Estimates, from a fitted model

For each compound: ML-estimated bulk modulus [GPa]; ML-estimated volume per atom [Å³/atom]
CoBr3F18 | 14 15.01
SnSe1.9Te0.1 | 33 26.3
BO [Fm-3m] | 77 9.81
K2Mn6Ge3O13 | 90 13.61
CaBi2Rh2 | 80 22.0
Al0.75Fe0.25O2H | 130 8.29
Ba2TiReO6 [Fm-3m] | 160 13.00
MgNiBi | 77 19.94
Na(GdBi3)4 | 51 29.7
In0.1Mg0.9 | 37 23.1
EuCoIn3 | 60 22.8
NaEuFe4As4 | 56 17.85
NaPNF3 | 23 13.67
YMoO2 [Pnma] | 170 13.17
TiGe | 130 16.14
InH3 | 16 14.14
AlCl6Sb | 9 29.6
Li0.99Gd0.01 | 12 21.8
Tc0.3Mn0.7 | 180 12.73
Ir4Ru0.1Os0.9 | 360 14.08
CuFe0.15Li0.85O | 90 11.05
Al2Si0.935O4.408F1.88H0.12 | 160 9.42
Nd0.96Zr0.5F3.04 | 70 15.15
TiV2 | 140 15.28